Surrogate-model predictions

At the ML-predicted r2SCAN+rVV10 level, LaOCl(001) with a MgPd(110) overlayer (remark: this method failed a lab check: work of separation) shows a W_sep of 0.39 J m⁻².
At the ML-predicted r2SCAN+rVV10 level, Li(110) with a SrNbO3(100) overlayer shows a W_sep of 1.04 J m⁻².
At the ML-predicted r2SCAN+rVV10 level, RbHoO2(10-14) with a Ti5Te4(100) overlayer (remark: this method failed a lab check: work of separation) shows a W_sep of 0.33 J m⁻².
At the ML-predicted r2SCAN+rVV10 level, Ga(010) on top of VC(001) (remark: this method has passed no lab check, and failed one on pairs that react) shows a W_sep of 1.54 J m⁻².
According to ML-predicted r2SCAN+rVV10, TiRe(111) with a Mg(0001) overlayer has a W_sep of 2.76 J m⁻².
At the ML-predicted r2SCAN+rVV10 level, YNi2(111) with a ZrPtGe(001) overlayer shows a W_sep of 3.38 J m⁻².
According to ML-predicted r2SCAN+rVV10, TiAlN2(001) [rock salt (100)] with a PdCu3(100) overlayer has a W_sep of 2.61 J m⁻².
According to ML-predicted r2SCAN+rVV10, I4/mcm Ta2B(001) on Fm-3m Au(100) has a W_sep of 4.44 J m⁻².
According to ML-predicted r2SCAN+rVV10, NiTe2(0001) with a TbMg(100) overlayer has a W_sep of 2.71 J m⁻².
According to ML-predicted r2SCAN+rVV10, ZrSi2(001) with a Ti3Al(10-10) overlayer has a W_sep of 3.81 J m⁻².
According to ML-predicted r2SCAN+rVV10, P-3m1 HfTe2(0001) on P-6m2 MoC(10-10) has a W_sep of 0.52 J m⁻².
According to ML-predicted r2SCAN+rVV10, P63/mmc Ti2AlC(0001) on Pmn21 Cu2CdGeS4(010) (remark: this method failed a lab check: work of separation) has a W_sep of 3.09 J m⁻².
At the ML-predicted r2SCAN+rVV10 level, KCl(100) with a TiSi2(010) (Cmcm) overlayer (remark: this method failed a lab check: work of separation) shows a W_sep of 0.4 J m⁻².
At the ML-predicted r2SCAN+rVV10 level, P63/mmc Tl(10-11) on Immm V3B4(001) shows a W_sep of 2.24 J m⁻².
According to ML-predicted r2SCAN+rVV10, Tc(0001) with a tetragonal YSi2(001) overlayer has a W_sep of 3.97 J m⁻².
At the ML-predicted r2SCAN+rVV10 level, Au(001) on VC(110) (rock salt structure) (remark: this method has passed no lab check, and failed one on pairs that react) shows a W_sep of 2.85 J m⁻².
At the ML-predicted r2SCAN+rVV10 level, ZrSiO4(110) with an InBr(010) overlayer shows a W_sep of 0.33 J m⁻².
According to ML-predicted r2SCAN+rVV10, BiOBr(001) with a tetragonal ZrO2(100) overlayer has a W_sep of 0.31 J m⁻².
At the ML-predicted r2SCAN+rVV10 level, Pnma BaI2(100) on R-3m KLaO2(10-14) shows a W_sep of 0.31 J m⁻².
According to ML-predicted r2SCAN+rVV10, TiSi2(001) (Cmcm) with a CoAl(110) overlayer has a W_sep of 3.3 J m⁻².
At the ML-predicted r2SCAN+rVV10 level, LaScO3(001) with an YGe(001) overlayer (remark: this method failed a lab check: work of separation) shows a W_sep of 1.63 J m⁻².
At the ML-predicted r2SCAN+rVV10 level, LuPd(111) with a TiRu(100) overlayer shows a W_sep of 3.62 J m⁻².
At the ML-predicted r2SCAN+rVV10 level, Ni(001) on top of rutile-structured TiO2(101) (remark: this method failed a lab check: a work of adhesion's change between two substrates) shows a W_sep of 1.72 J m⁻².
At the ML-predicted r2SCAN+rVV10 level, FeP2(010) with a Ni(111) overlayer (remark: this method failed a lab check: work of separation) shows a W_sep of 3.64 J m⁻².